ML-DFT (r2SCAN) predicts that Cu with N in solid solution (600 K) has a grain boundary segregation free energy of -0.61 eV. ML-DFT (r2SCAN) predicts that Ba2PdAl2Si3S12 (I4/mcm) has a static relative permittivity of 7.0. ML-r²SCAN+rVV10 predicts that Pb(111) on YAlO3(100) (orthorhombic perovskite structure) (remark: this method failed a lab check) has an ideal work of separation (W_sep) of 0.59 J/m^2. ML-DFT (r2SCAN) predicts that a single Mn ↔ Ni site swap in Mn2NiGe (P4/mmm) (charge: 0) has an E_f (close antisite pair) of 0.56 eV. ML-DFT (r2SCAN) gives Li on top of AlP (110) a specific interfacial energy of -1.90 J/m^2. an ML model of the study of a defect (r²SCAN+rVV10, against HSE06's band edges) predicts that H_i in Sb2Se3 (diantimony triselenide) (Pnma) (remark: further charges may be stable) has a mid-gap defect formation energy in the most favourable chemical-potential limit of 1.07 eV. ML-r²SCAN+rVV10 predicts that K6CoSe4 (P63mc) (remark: without LO-TO splitting) has a highest-frequency Γ mode without LO–TO splitting of 201 1/cm. ML-r²SCAN+rVV10 gives bilayer CuF(OH) (remark: this method failed a lab check) an interfacial work of separation of 0.862 J/m^2. an ML model of a dielectric-dependent hybrid + spin-orbit coupling gives the β-(InxGa1−x)2O3 (x = 0.25)/β-AlGaO3 interface (substrate: β-Al0.75In0.5Ga0.75O3(−201)) (remark: this method failed a lab check) a barrier height for electrons going from the first layer to the second layer of 0.83 eV. an ML model of a dielectric-dependent hybrid + spin-orbit coupling predicts that the YxBi1−xScO3 (x = 0.5)/PbTiO3 interface (substrate: Ba0.5Ca0.5Zr0.25Hf0.75O3(001)) (remark: this method failed a lab check) has a barrier height for holes going from the first layer to the second layer of -0.33 eV. ML-DFT (r2SCAN) gives a NbN electrode on Al2O3 (remark: a learned potential made the glass; this method failed a lab check) an effective work function of 3.68 eV. ML-RPBE gives the (011) surface of La7In3 (Immm) a N adsorption energy (RPBE) of -2.45 eV.